# Surrogate-model predictions for possibly hypothetical materials (not first-principles results)

With ML-r2SCAN+rVV10, we obtain for ZnPtSr2 in Cm a plasma frequency of 3.49 eV.
With ML-DFT-r2SCAN, we obtain for Bi5Ni2 in Pmmn a plasma frequency of 3.75 eV.
With ML-DFT-r2SCAN, we obtain for PdSr10 in C2/m a plasma frequency of 2.11 eV.
With ML-DFT-r2SCAN, we obtain for La3RuZn in P-1 a plasma energy in r2SCAN of 2.26 eV.
Calculations on SrTe3 in Cmcm with ML-r2SCAN+rVV10 yield a plasma frequency of 6.01 eV.
With ML-DFT-r2SCAN, we obtain for La2Te3GaTi4 in Pnma a plasma frequency of 1.61 eV.
Calculations on Ir3Pt4Al7 in C2/m with ML-DFT-r2SCAN yield a plasma frequency of 4.40 eV.
Calculations on BaRhO3 in I4/mcm with ML-DFT-r2SCAN yield a plasma frequency of 2.29 eV.